1. Na2Sn2O5 [Imm2], (010) surface: ML-DFT (r2SCAN) ionization energy 5.35 eV
2. As₆Co₆Ga₁₇Ge₂Rh₉S₃₂ [R-3m], (02-21) slab: ML-r2SCAN+rVV10 ionization energy 5.15 eV
3. Cs₃SnTe₃ [C2/c], (510) slab: ML-r2SCAN+rVV10 ionization energy 3.64 eV
4. RaB2O4 [P-6m2], (10-10) surface: ML-r2SCAN+rVV10 ionization energy 5.08 eV
5. CoPO3 [Pnma], (201) surface: ML-DFT (r2SCAN) ionization energy 5.95 eV
6. O₈Sb₃Tl [P2₁/m], (001) slab: ML-DFT (r2SCAN) ionization energy 6.56 eV
7. Al₂Ca₃Lu₄O₁₈Sr₆ [P-1], (110) slab: ML-DFT (r2SCAN) ionization energy 4.27 eV
8. O₅Rb₃Ta [P2₁/c], (011) slab: ML-DFT (r2SCAN) ionization energy 3.61 eV
9. Ho2CdTe4 [P-1], (100) surface: ML-r2SCAN+rVV10 (remark: 4f levels left out) ionization energy 5.63 eV
10. HfN₄ThTi [Cmc2₁], (110) slab: ML-DFT (r2SCAN) ionization energy 4.35 eV
11. AlFe₄GeO₈ [R3], (01-12) slab: ML-r2SCAN+U ionization energy 4.95 eV
12. Mg2PtO4 [P21/c], (100) surface: ML-r2SCAN+D4 ionization energy 4.72 eV
13. Ca₂FeO₆Ta [P2₁/m], (001) slab: ML-DFT (r2SCAN) ionization energy 4.94 eV
14. CaAlGeCl7 [P3], (01-11) surface: ML-r2SCAN+rVV10 ionization energy 7.22 eV
15. AgAsB₂O₆ [C2/c], (10-1) slab: ML-r2SCAN+rVV10 ionization energy 6.59 eV
16. La2SbCl3 [C2/m], (20-1) surface: ML-DFT (r2SCAN) ionization energy 4.41 eV
17. Cs₂Cu₂Se₄Sn [Ibam], (110) slab: ML-DFT (r2SCAN) ionization energy 3.67 eV
18. K₂S₃Si [Cmc2₁], (100) slab: ML-r2SCAN+rVV10 ionization energy 4.45 eV
19. Fe₇La₂₁O₄₆PbTi [C2/m], (110) slab: ML-DFT (r2SCAN) ionization energy 4.10 eV
20. Li3AlAs2 [Ibam], (100) surface: ML-DFT (r2SCAN) ionization energy 3.91 eV
21. Al₂HgSr₃Te₈Zn [C2], (20-1) slab: ML-r2SCAN+rVV10 ionization energy 5.29 eV
22. Mg₃O₁₂S₂Se [I4₁/amd], (112) slab: ML-DFT (r2SCAN) ionization energy 7.77 eV
23. As₂Cs₂MgO₆ [P-1], (12-1) slab: ML-r2SCAN+rVV10 ionization energy 5.04 eV
24. HfMg₂Se₄ [Pbam], (201) slab: ML-r2SCAN+rVV10 ionization energy 5.86 eV